Neural-network predictions for possibly hypothetical materials.

## CaTi₀.₇₅Hf₀.₂₅O₃/PbHfO₃ heterostructure, coherently strained to (001)-oriented CaZr₀.₇₅Ti₀.₂₅O₃
an ML model of a dielectric-dependent hybrid with spin–orbit coupling results
remark: this method failed a lab check
hole barrier from the first layer into the second: -0.95 eV

## PbTi₀.₂₅Zr₀.₇₅O₃/PbZrO₃ heterostructure, coherently strained to (001)-oriented SrTiO₃
an ML model of a dielectric-dependent hybrid with spin–orbit coupling results
remark: this method failed a lab check
hole barrier from the first layer into the second: 0.11 eV

## Ag₀.₅K₀.₅NbO₃/KTaO₃ heterostructure, coherently strained to (001)-oriented Ca₀.₅Pb₀.₅HfO₃
an ML model of a dielectric-dependent hybrid with spin–orbit coupling results
remark: this method failed a lab check
hole barrier from the first layer into the second: 0.38 eV

## NaSb₀.₅Ta₀.₅O₃/PbGe₀.₂₅Ti₀.₇₅O₃ heterostructure, coherently strained to (001)-oriented NaTaO₃
an ML model of a dielectric-dependent hybrid with spin–orbit coupling results
remark: this method failed a lab check
hole barrier from the first layer into the second: -1.92 eV

## BiScO3/Ba0.5Pb0.5SnO3 on BiInO3(001)
an ML model of a dielectric-dependent hybrid with spin–orbit coupling results
remark: this method failed a lab check
hole barrier from the first layer into the second: 0.71 eV

## BaSnO₃/Pb₀.₅Ba₀.₅HfO₃ heterostructure, coherently strained to (001)-oriented KNbO₃
an ML model of a dielectric-dependent hybrid with spin–orbit coupling results
remark: this method failed a lab check
hole barrier from the first layer into the second: -1.14 eV

## NaSbO₃/BaSnO₃ heterostructure, coherently strained to (001)-oriented LaScO₃
an ML model of a dielectric-dependent hybrid with spin–orbit coupling results
remark: this method failed a lab check
hole barrier from the first layer into the second: 0.09 eV

## LaScO₃/Pb₀.₅Sr₀.₅SnO₃ heterostructure, coherently strained to (001)-oriented Ca₀.₅Pb₀.₅Sn₀.₅Ti₀.₅O₃
an ML model of a dielectric-dependent hybrid with spin–orbit coupling results
remark: this method failed a lab check
hole barrier from the first layer into the second: -0.48 eV